Surrogate-model predictions

α-quartz SiO2, nearest-neighbor pair of an extra, interstitial Cu atom and a Cr interstitial by surrogate HSE06 (remark: shallow levels aren't counted) -> 0/-1 thermodynamic level (from VBM) 6.1 eV
hafnon, HfSiO4, Be on Hf's site next to Si on Hf's site by surrogate HSE06 (remark: shallow levels aren't counted) -> (+2/+1) level measured from the valence band maximum 0.32 eV
HfZrO4 (space group Pc), Zr on O's site next to interstitial Fe, an ordered alloy by estimated HSE06 (remark: shallow levels aren't counted) -> position of the +3/+2 level above the VBM 3.13 eV
diamond, F_C-S_C pair by estimated HSE06 (remark: shallow levels aren't counted) -> location of ε(+2/+1) above the valence band edge 0.1 eV
InGaZnO4 (space group P2/m), B on Ga's site next to Mg on Zn's site, an ordered alloy by ML-estimated HSE06 (remark: shallow levels aren't counted) -> transition level above valence band (+1/0) 0.26 eV
zinc-blende GaAs (space group F-43m), single Ni atom replacing Ga as a nearest neighbour of substitutional Mg on the Ga site by ML-estimated HSE06 (remark: shallow levels aren't counted) -> position of the -1/-2 level above the VBM 0.46 eV
monoclinic HfO2, F_O-La_Hf pair by surrogate HSE06 (remark: shallow levels aren't counted) -> ε(+2/+1) above the valence band maximum 0.2 eV
theta-Al2O3, N atom occupying an O site paired with an extra, interstitial Co atom by estimated HSE06 (remark: shallow levels aren't counted) -> transition level above valence band (0/-1) 6.22 eV